Calculated results with some random noise added

4H-SiC (P63mc), single Mg atom replacing Si adjacent to P on the Si sublattice by approximate HSE06 → reaction energy gain for Mg_Si(-2) + P_Si(+1) → Mg_Si–P_Si(-1) 1.46 eV
Hf0.5Zr0.5O2 in hafnia's polar orthorhombic form, with Hf and Zr in alternate (001) planes, Sc on Hf's site next to Sr on Hf's site by approximate HSE06 (remark: the host may rearrange around Sc_Hf–Sr_Hf(+2); the host may rearrange around Sr_Hf(+2)) → pair binding energy at total charge +2 0.31 eV
monoclinic HfO2 (P21/c), first-neighbour pair formed by Ti at a site normally held by Hf and the Mg-on-Hf substitution by approximate HSE06 (remark: Mg_Hf–Ti_Hf(-4) may not be converged) → complex binding energy, Mg_Hf(-2) + Ti_Hf(-2) → Mg_Hf–Ti_Hf(-4) -0.78 eV
alpha-quartz SiO2 (P3221), boron replacing a silicon atom next to a copper interstitial by approximate HSE06 (remark: the host may rearrange around B_Si–Cu_i(-2); the host may rearrange around Cu_i(-1)) → binding energy (positive if they attract) (B_Si(-1) + Cu_i(-1) → B_Si–Cu_i(-2)) 0.19 eV
cubic InP (F-43m), Mg on In's site next to S on P's site by approximate HSE06 → binding energy for E_F pinned at the conduction band's bottom 0.54 eV
2H-WSe2, complex of P replacing a Se atom and a missing Se atom by approximate HSE06 → binding energy of the -1 complex 0.03 eV
wurtzite GaN, extra N atom between lattice sites as a nearest neighbour of substitutional Fe on the Ga site by approximate HSE06 → complex binding energy with E_F at mid-gap 0.22 eV
hafnon, HfSiO4, nearest-neighbor pair of Y substituting for Hf and substitutional P on the Si sublattice by approximate HSE06 (remark: some electrons of P_Si–Y_Hf(-4) may be the host's own; P_Si–Y_Hf(-4) may not be converged; some electrons of P_Si(-3) may be the host's own) → binding energy (positive if they attract) (P_Si(-3) + Y_Hf(-1) → P_Si–Y_Hf(-4)) -0.51 eV
β-Si3N4, 1NN complex of a single Si vacancy with the O_N substitutional defect by approximate HSE06 (remark: the host may rearrange around O_N–v_Si(-1); O_N–v_Si can rearrange into a lower defect; v_Si can rearrange into a lower defect) → binding energy for O_N(+1) + v_Si(-2) → O_N–v_Si(-1) 3.32 eV
zinc-blende GaAs, complex of substitutional B on the Ga sublattice and O on the As site by approximate HSE06 → equilibrium binding energy at the valence band's top 0.07 eV
bixbyite In2O3, Ge on In's site next to Sn on In's site by approximate HSE06 → energy gain upon Ge_In(+1) + Sn_In(+1) → Ge_In–Sn_In(+2) -0.62 eV
h-BN (P63/mmc), C substituting for B with a single Si atom replacing B as its nearest neighbour by approximate HSE06 → binding energy (positive if they attract) (Fermi level at mid-gap) -0.64 eV
diamond (C), As_C-Mg_C complex by approximate HSE06 → stabilization energy of the pair in As_C(+1) + Mg_C(0) → As_C–Mg_C(+1) 3.2 eV
InGaZnO4 (P2/m), complex of silicon replacing a gallium atom and a zinc vacancy, an ordered alloy by approximate HSE06 (remark: the host may rearrange around v_Zn(0)) → binding energy in the neutral charge state 2.47 eV
monoclinic ZrO2, F_i-F_i pair by approximate HSE06 (remark: F_i can rearrange into a lower defect) → binding energy for F_i(-1) + F_i(-1) → F_i–F_i(-2) 0.07 eV
wurtzite AlN, substitutional Hf on the Al site adjacent to interstitial N by approximate HSE06 → complex binding energy for total charge 0 1.88 eV